Machine-learning estimates, not calculations

Calculations on CoGa₃(111) grown on hexagonal BN(0001) with estimated r²SCAN+rVV10 (remark: this method failed a lab check: work of separation) yield an ideal work of separation of 0.35 J m⁻². With estimated r²SCAN+rVV10, we obtain for HfW₂(100) grown on Tl(101̄0) an ideal work of separation of 2.59 J m⁻². Calculations on HgPo(110) grown on Ni₃P(110) with estimated r²SCAN+rVV10 yield an ideal work of separation of 1.74 J m⁻². With estimated r²SCAN+rVV10, we obtain for Pm-3n Nb3Au(111) on P42/nmc HfO2(101) (remark: this method failed a lab check: work of separation) an ideal work of separation of 2.2 J m⁻². With estimated r²SCAN+rVV10, we obtain for Pm-3m ZrIr3(111) on R-3m PtCoO2(0001) an ideal work of separation of 6.31 J m⁻². With estimated r²SCAN+rVV10, we obtain for a film of Os(0001) on NbSi₂(112̄1) (remark: this method has passed no lab check, and failed one on pairs that react) an ideal work of separation of 5.02 J m⁻². With estimated r²SCAN+rVV10, we obtain for BaMoO₃(100) grown on Mg₃NF₃(100) (remark: this method failed a lab check: work of separation) an ideal work of separation of 3.19 J m⁻². With estimated r²SCAN+rVV10, we obtain for Pm-3m YZn(110) on Fm-3m NdSe(100) an ideal work of separation of 1.3 J m⁻². Calculations on Mo₂N(100) grown on Sr₂Nb₅O₉(001) with estimated r²SCAN+rVV10 yield an ideal work of separation of 2.73 J m⁻². With estimated r²SCAN+rVV10, we obtain for a film of Na(110) on OsO₂(101) (remark: this method has passed no lab check, and failed one on pairs that react) an ideal work of separation of 1.68 J m⁻². With estimated r²SCAN+rVV10, we obtain for V₂O₅(001) grown on Sr₂PdO₃(001) an ideal work of separation of 0.77 J m⁻². With estimated r²SCAN+rVV10, we obtain for CaH₂(100) grown on RbBr(100) an ideal work of separation of 0.27 J m⁻². Calculations on TbAs(100) grown on β-Co(100) with estimated r²SCAN+rVV10 yield an ideal work of separation of 2.48 J m⁻². With estimated r²SCAN+rVV10, we obtain for AgCuS(010) grown on ZnAl₂O₄(100) an ideal work of separation of 1.11 J m⁻². With estimated r²SCAN+rVV10, we obtain for hexagonal GaN(101̄0) grown on RbNdO₂(101̄4) an ideal work of separation of 0.95 J m⁻². With estimated r²SCAN+rVV10, we obtain for NiSi(111) grown on Sb(0001) an ideal work of separation of 1.44 J m⁻². Calculations on a film of Cu(111) on Ta-terminated Ta₂AlC(0001) with estimated r²SCAN+rVV10 (remark: this method has passed no lab check, and failed one on pairs that react) yield an ideal work of separation of 4.36 J m⁻². Calculations on a film of Cu(111) on B-terminated YB₂(0001) with estimated r²SCAN+rVV10 (remark: this method has passed no lab check, and failed one on pairs that react) yield an ideal work of separation of 4.51 J m⁻². Calculations on Cs₂TeBr₆(111) grown on Li₂S(111) with estimated r²SCAN+rVV10 yield an ideal work of separation of 0.25 J m⁻². Calculations on Ni₂Si(001) grown on ScAl₃(111) with estimated r²SCAN+rVV10 yield an ideal work of separation of 3.35 J m⁻². With estimated r²SCAN+rVV10, we obtain for CoAl(110) on OsB2(110) (ruthenium diboride structure) (remark: this method has passed no lab check, and failed one on pairs that react) an ideal work of separation of 4.09 J m⁻². With estimated r²SCAN+rVV10, we obtain for V₂MoO₈(010) grown on Th₂N₂Te(101) an ideal work of separation of 1.9 J m⁻². With estimated r²SCAN+rVV10, we obtain for BaZnO₂(011̄2) grown on Ba₂ZrO₄(001) an ideal work of separation of 0.79 J m⁻². Calculations on NbB₂(101̄1) grown on LiGa(111) with estimated r²SCAN+rVV10 yield an ideal work of separation of 1.63 J m⁻². With estimated r²SCAN+rVV10, we obtain for Ru(0001) on PtSi(111) (MnP structure) (remark: this method has passed no lab check, and failed one on pairs that react) an ideal work of separation of 3.81 J m⁻². Calculations on Xe(110) grown on Si₂CN₄(100) with estimated r²SCAN+rVV10 yield an ideal work of separation of 0.19 J m⁻². Calculations on BeF₂(101̄1) grown on TlCl(110) with estimated r²SCAN+rVV10 yield an ideal work of separation of 0.58 J m⁻². With estimated r²SCAN+rVV10, we obtain for Pt₃Ge₂(101) grown on TeO₂(100) (remark: this method failed a lab check: work of separation) an ideal work of separation of 0.6 J m⁻². Calculations on MgAu(110) grown on IrO₂(100) with estimated r²SCAN+rVV10 yield an ideal work of separation of 3.21 J m⁻². With estimated r²SCAN+rVV10, we obtain for Ni₃P(100) grown on NdSe₂(100) (remark: this method failed a lab check: work of separation) an ideal work of separation of 1.87 J m⁻². With estimated r²SCAN+rVV10, we obtain for P-6m2 NbN(10-12) on P4/nmm SnO(001) (remark: this method failed a lab check: work of separation) an ideal work of separation of 1.47 J m⁻². Calculations on InAs(111)A grown on FeGa₃(111) with estimated r²SCAN+rVV10 yield an ideal work of separation of 1.69 J m⁻².